Approximate values from a learned model for known or invented materials (not calculations).

Y₄Si₂C in No. 12 | ML-DFT (r2SCAN) | free-carrier plasma frequency: 2.08 eV
C11H10O5 in P21 | ML-r2SCAN+rVV10 | shear modulus G: 6.2 GPa
C2/c SrSiO₃(101̄) grown on P2₁/c TaON(111) | ML-r2SCAN+rVV10 (remark: this method failed a lab check) | work of separation: 1.11 J/m2
P6/mmm YB₂(101̄1)/Pnma MoO₃(100) | ML-r2SCAN+rVV10 with HSE06 band edges (remark: this method failed a lab check) | Schottky barrier height for electrons: 0.21 eV
HfVCo in No. 38 | ML-DFT (r2SCAN) | ΔHf: -0.17 eV/atom
Pt2GaSi in Pnma | ML-DFT (r2SCAN) | compression modulus: 170 GPa
R-3m KPrO2(10-14) on Cmc21 BaMgF4(010) | ML-r2SCAN+rVV10 with HSE06 band edges (remark: 4f levels left out) | hole barrier from KPrO₂ into BaMgF₄: 4.40 eV
Er₇IrI₁₂ in No. 148 | ML-r2SCAN+rVV10 | compression modulus: 22.1 GPa
H₂₄C₂₀N₂Cl₂O₇ in No. 66 | ML-r2SCAN+rVV10 | conduction-band effective mass: 8.7 m₀
Pnnm CaCl2(010) on P63mc MgTe(10-10) | ML-r2SCAN+rVV10 (remark: this method failed a lab check) | work of separation: 0.47 J/m2
P42/mnm Bi2MgO6(110) on P42/nmc ZrO2(001), fit 3 | ML-r2SCAN+rVV10 with HSE06 band edges | hole barrier from Bi₂MgO₆ into ZrO₂: -0.03 eV
SrCaZr₂O₆(021) surface in No. 65, from the bulk band edges | ML-r2SCAN+U | ionization potential: 5.98 eV